Machine-learning estimates, not calculations

* alpha-aluminum oxide (space group R-3c), C–F complex (C_Al–F_i): ML-predicted HSE06 (remark: shallow levels aren't counted) (2+/+) thermodynamic transition level above the valence band edge 0.77 eV
* rutile (titania), Zn dopant on a Ti site paired with a vanadium interstitial: ML-estimated HSE06 (remark: shallow levels aren't counted) (0/-) thermodynamic transition level above the valence band edge 2.85 eV
* 2H-molybdenum disulphide, Cl–Fe complex (Cl_S–Fe_i): ML-predicted HSE06 (remark: shallow levels aren't counted) (+/0) thermodynamic transition level above the valence band edge 1.21 eV
* monoclinic hafnia, Cu–O complex (Cu_i–O_i): surrogate HSE06 (remark: shallow levels aren't counted) (3+/2+) thermodynamic transition level above the valence band edge 0.64 eV
* 3C-silicon carbide (space group F-43m), B–Sr complex (B_Si–Sr_C): ML-HSE06 (remark: shallow levels aren't counted) (0/-) thermodynamic transition level above the valence band edge 1.6 eV
* silicon (Si), C–Si complex (C_Si–Si_i): ML-HSE06 (remark: shallow levels aren't counted) (2+/0) thermodynamic transition level above the valence band edge 0.34 eV
* quartz (silicon dioxide) (space group P3_221), B–Fe complex (B_Si–Fe_Si): ML-predicted HSE06 (remark: shallow levels aren't counted) (0/-) thermodynamic transition level above the valence band edge 2.29 eV
* aluminum nitride (AlN), Ni dopant on an Al site paired with a vanadium interstitial: ML-estimated HSE06 (remark: shallow levels aren't counted) (-/2-) thermodynamic transition level above the valence band edge 5.13 eV
* c-indium(III) oxide, Ba–Mg complex (Ba_In–Mg_In): surrogate HSE06 (remark: shallow levels aren't counted) (+/0) thermodynamic transition level above the valence band edge 0.7 eV
* h-BN (space group P63/mmc), Mo on B's site next to interstitial N: estimated HSE06 (remark: shallow levels aren't counted) (-/2-) thermodynamic transition level above the valence band edge 4.96 eV
* β-gallium(III) oxide, Al–Fe complex (Al_Ga–Fe_Ga): estimated HSE06 (remark: shallow levels aren't counted) (0/-) thermodynamic transition level above the valence band edge 3.78 eV
* bromellite (beryllia), Li–Si complex (Li_Be–Si_Be): ML-predicted HSE06 (remark: shallow levels aren't counted) (-/3-) thermodynamic transition level above the valence band edge 8.92 eV
* wurtzite GaN (space group P63mc), Hf on Ga's site next to interstitial F: ML-HSE06 (remark: shallow levels aren't counted) (+/0) thermodynamic transition level above the valence band edge 0.23 eV
* cubic yttria (space group Ia-3), Nb–Zr complex (Nb_Y–Zr_Y): ML-estimated HSE06 (remark: shallow levels aren't counted) (3+/2+) thermodynamic transition level above the valence band edge 3.31 eV
* baddeleyite (zirconium dioxide), Y–Mn complex (Y_Zr–Mn_i): estimated HSE06 (remark: shallow levels aren't counted) (3+/2+) thermodynamic transition level above the valence band edge 1.48 eV
* C (space group Fd-3m), Al on C's site next to interstitial N: ML-predicted HSE06 (remark: shallow levels aren't counted) (0/-) thermodynamic transition level above the valence band edge 3.18 eV
* cubic CeO2, F on O's site next to Ge on Ce's site: surrogate HSE06 (remark: shallow levels aren't counted) (2+/+) thermodynamic transition level above the valence band edge 0.53 eV
* monoclinic IGZO (InGaZnO4) (space group P2/m), Ca–Zr complex (Ca_In–Zr_Ga), an ordered alloy: ML-predicted HSE06 (remark: shallow levels aren't counted) (+/0) thermodynamic transition level above the valence band edge 0.17 eV
* cuprite (copper(I) oxide), F–Li complex (F_O–Li_Cu): ML-estimated HSE06 (remark: shallow levels aren't counted) (0/-) thermodynamic transition level above the valence band edge 1.11 eV